The numbers that follow are not calculations or measurements: all are machine-learned estimates of what the specified method would give. Some random noise has been added.

This section concerns the vacancy-dopant cluster MgBi3V in diamond-cubic Ge (Fd-3m), whose cluster binding energy (isolated neutral vacancy and dopants minus the neutral cluster) in estimated HSE06 hybrid DFT is 6.2 eV.
We report the estimated HSE06 hybrid DFT interstitial trapping energy (energy before capture minus energy after, neutral charge states throughout) for interstitial iron held at a monovacancy with four S substituted in its first shell in diamond cubic Si (Fd-3m) as 1.0 eV.
Within the estimated HSE06 hybrid DFT approximation, the binding energy (positive if they attract) (between neutral defects) for a barium–niobium defect pair (Ba(Ge)–Nb(Ge)) in diamond-cubic Ge takes the value 2.68 eV.
At the estimated HSE06 hybrid DFT level, the binding energy (positive if they attract) (between neutral defects) for C on Ge's site next to interstitial Zn in zinc-blende SiGe (F-43m, an ordered alloy) is about 0.9 eV.
